ML-DFT-r2SCAN gives PtSn2 (space group Pnnm) a 450 nm reflectance of 54.5 %.
ML-DFT-r2SCAN predicts that Sr2NiPd3Ga4 (space group P-4m2, No. 115) has an average interband ε₂ between 800 and 2500 nm of 40.4.